Machine-learning estimates, not calculations

We ran ML-HSE06 on Be at a site normally held by Ga next to one N atom in an interstitial position in wurtzite GaN (P63mc) and found that its equilibrium binding energy at the valence band's top is 2.73 eV.
We ran surrogate HSE06 on Re on interstitial sites with charge +2 in ZrO2 (P42/nmc) (tetragonal) and found that its rate-limiting migration barrier is 2.44 eV.
When the interstitial Ge atom in charge state +2 in HfSiO4 (I41/amd) (zircon-type) is calculated with ML-predicted r2SCAN, the migration barrier is 0.78 eV.
We ran ML-HSE06 on the Ge_Ga-N_i complex in β-Ga2O3 and found that its binding energy (Fermi level at the host's own trapped hole's level) is -0.93 eV.
We ran ML-predicted HSE06 on a nearest-neighbor pair of In replacing an Al atom and Fe substituting for Al in alpha-Al2O3 (R-3c) (remark: shallow levels aren't counted) and found that its (+2/+1) level measured from the valence band maximum is 0.5 eV.
When an O_i interstitial beside a W_La substitution in rhombohedral LaAlO3 (R-3c) is calculated with ML-predicted HSE06, the binding energy when E_F lies at mid-gap is 1 eV.
We ran surrogate HSE06 on Cl on O's site next to Hf on Zn's site in wurtzite ZnO (P63mc) and found that its binding energy evaluated at the conduction band's bottom is -1.31 eV.
We ran surrogate HSE06 on substitutional P on the Si sublattice paired with a Co interstitial in c-Si and found that its association energy for P_Si(+1) + Co_i(0) → P_Si–Co_i(+1) is -0.05 eV.